- zincblende magnesium monosulfide (110) surface: ML-r2SCAN surface energy γ 0.68 J/m2